Approximate values from a learned model (not calculations):

[an ML model of the study of a defect (r²SCAN, against HSE06's band edges)] Si31P2Se32S31 [P1], Br_i (remark: further charges may be stable): defect formation energy at mid-gap under the most favorable growth conditions = 1.51 eV
[ML-DFT-HSE06] Mn2TeS6 [P21/c]: predicted band-gap energy = 0.32 eV
[ML-r²SCAN+U] La4Mn5Ti4O22 [C2/m]: bulk modulus B_0 = 178 GPa
[ML-r²SCAN+rVV10 with HSE06 band edges] P63/mmc LiO(0001) on F-43m GaAs(110): valence band offset E_v(LiO) − E_v(GaAs) = 0.20 eV
[ML-DFT-r2SCAN] CoBe6B2 [P-62m], neutral B vacancy, B-rich: E_form = 1.35 eV
[ML-DFT-r2SCAN] Sc2Gd2Ag [I4/mmm]: Drude plasma energy ħΩ_p = 2.56 eV
[ML-DFT-r2SCAN] HfAlV2CrB [Cm]: formation energy from the elements = -0.32 eV/atom
[ML-r²SCAN+rVV10] non-crystalline silicon strontium oxynitride (Si0.88Sr0.12O1.391N0.326) (remark: a learned potential made the glass): ΔE_form = -2.60 eV/atom